Surrogate-model predictions

| crystal | method | remark | result |
|---|---|---|---|
| trigonal Ta2C(10-10)/tetragonal TaP(101) | ML-r2SCAN+rVV10 | - | separation work 4.79 J/m^2 |
| rhombohedral Y2C(0001)/cubic Au(111) | ML-r2SCAN+rVV10 | - | separation work 3.6 J/m^2 |
| cubic TbMg(100)/tetragonal V8N(100) | ML-r2SCAN+rVV10 | - | separation work 3.31 J/m^2 |
| cubic LaMg(110)/orthorhombic CaNb2O6(100) | ML-r2SCAN+rVV10 | this method failed a lab check: work of separation | separation work 1.22 J/m^2 |
| tetragonal Sn(101)/hexagonal Ru(10-11) | ML-r2SCAN+rVV10 | - | separation work 3.56 J/m^2 |
| orthorhombic Ti2Se(110)/cubic Ge(111) | ML-r2SCAN+rVV10 | this method failed a lab check: work of separation | separation work 2.69 J/m^2 |
| cubic Co2MnSi(110)/cubic GeTe(100) | ML-r2SCAN+rVV10 | this method failed a lab check: work of separation | separation work 1.76 J/m^2 |
| trigonal TiSe2(0001)/cubic Ir(100) | ML-r2SCAN+rVV10 | - | separation work 1.77 J/m^2 |
| cubic SrTl(110)/cubic Ge(111) | ML-r2SCAN+rVV10 | this method failed a lab check: work of separation | separation work 1.74 J/m^2 |
| hexagonal Ho(10-10)/hexagonal Tm(10-11) | ML-r2SCAN+rVV10 | - | separation work 2.31 J/m^2 |
| Al(111) on V2O5(001) | ML-r2SCAN+rVV10 | this method failed a lab check: a work of adhesion's change between two substrates | ideal work of separation (W_sep) 2.5 J/m^2 |
| P6/mmm YB2(10-11) on Fm-3m Rb2O(111) | ML-r2SCAN+rVV10 | this method failed a lab check: work of separation | separation work 0.46 J/m^2 |
| hexagonal Ru(0001)/tetragonal PdHg(101) | ML-r2SCAN+rVV10 | - | separation work 3 J/m^2 |
| hexagonal Ti3Al(0001)/tetragonal YPO4(110) | ML-r2SCAN+rVV10 | this method failed a lab check: work of separation | separation work 1.8 J/m^2 |
| P63/mmc InGaO3(10-12) on F-43m YNiBi(100) | ML-r2SCAN+rVV10 | - | separation work 2.19 J/m^2 |
| cubic KMgF3(100)/trigonal BaSb2O6(10-12) | ML-r2SCAN+rVV10 | - | separation work 0.88 J/m^2 |
| hexagonal Tc(10-11)/rhombohedral PdCoO2(01-12) | ML-r2SCAN+rVV10 | - | separation work 3.56 J/m^2 |
| rhombohedral RbSmSe2(10-14)/cubic Ag2MoO4(110) | ML-r2SCAN+rVV10 | - | separation work 1.01 J/m^2 |
| rhombohedral Sb2Te2Se(0001)/monoclinic XeF3(10-1) | ML-r2SCAN+rVV10 | - | separation work 0.2 J/m^2 |
| orthorhombic LaYO3(001)/orthorhombic LaLuO3(001) | ML-r2SCAN+rVV10 | - | separation work 2.77 J/m^2 |
| cubic AuZn(100)/cubic Y2Ti2O7(100) | ML-r2SCAN+rVV10 | this method failed a lab check: work of separation | separation work 1.22 J/m^2 |
| tetragonal V8N(100)/cubic CoSi2(110) | ML-r2SCAN+rVV10 | - | separation work 4.89 J/m^2 |
| I4/mcm Ta2Si(211) on P63/mmc Ti(10-10) | ML-r2SCAN+rVV10 | - | separation work 4.82 J/m^2 |
| cubic CoGa(110)/cubic Na3OCl(110) | ML-r2SCAN+rVV10 | this method failed a lab check: work of separation | separation work 0.54 J/m^2 |
| tetragonal Zr2Ni(101)/tetragonal IrO2(110) | ML-r2SCAN+rVV10 | - | separation work 5.74 J/m^2 |
| trigonal Ag2F(10-10)/orthorhombic YGe(001) | ML-r2SCAN+rVV10 | - | separation work 2.71 J/m^2 |
| tetragonal Co2B(101)/cubic ZnSe(111)A | ML-r2SCAN+rVV10 | this method failed a lab check: work of separation | separation work 1.36 J/m^2 |
| Ti(0001) on Zr-terminated Zr2SnC(0001) | ML-r2SCAN+rVV10 | this method has passed no lab check, and failed one on pairs that react | ideal work of separation (W_sep) 3.91 J/m^2 |
| tetragonal Li2CN2(101)/monoclinic MgV2O6(001) | ML-r2SCAN+rVV10 | - | separation work 0.86 J/m^2 |
| cubic LiGa(100)/monoclinic TiO(201) | ML-r2SCAN+rVV10 | - | separation work 1.97 J/m^2 |
| orthorhombic CuTe(001)/tetragonal TiAlN2(001) [rock salt (100)] | ML-r2SCAN+rVV10 | - | separation work 1.17 J/m^2 |
| cubic CuS2(110)/orthorhombic PbZrO3(100) | ML-r2SCAN+rVV10 | this method failed a lab check: work of separation | separation work 0.53 J/m^2 |